# Surrogate-model predictions for materials that may not exist (not first-principles results)

Calculations on the YZn/H-terminated diamond (111) interface with ML-r2SCAN with HSE06 band edges (remark: this method failed a lab check) yield an n-type Schottky barrier height of 3.81 eV.

With ML-DFT (r2SCAN), we obtain for K3MgH5(0 0 1) in #140 (from the bulk band edges) an IP of 3.87 eV.

Calculations on BiRe4Se8I2(0 0 1) in #2 with ML-r2SCAN+rVV10 yield an IP of 5.47 eV.

With ML-DFT (r2SCAN), we obtain for CsAl2Pd4 in #10 an incompressibility of 37.8 GPa.